Estimates, from a fitted model

For each compound: ML-estimated electron work function [eV]; ML-estimated bulk modulus B [GPa]; ML-estimated Debye temperature [kelvin]
Y0.14Sr0.86Si6: 4.04 85 480
Pr0.57Ce0.43P: 3.44 87 300
Bi4IBr3O7: 5.50 41.9 180
LuAl3Sn3: 4.08 60 260
Pt0.9Ni0.1: 5.62 280 250
Ba0.25Sr0.75C8O6F4: 5.22 13.6 230
ZrPO: 4.32 160 500
Fe3S3.2Se0.8: 5.18 40.8 280
Zr3N2: 3.16 195 470
EuAl6: 3.79 62 380
HfO0.2N0.8Cl0.7: 4.38 98 290
ZrS0.1Se1.9: 5.30 36.4 220
H8C2SeO2Br2N4: 5.14 12.8 220
Zn0.8Fe0.2S: 5.00 71 330
CrAs2: 4.74 121 430
SrSnO2: 4.03 53 270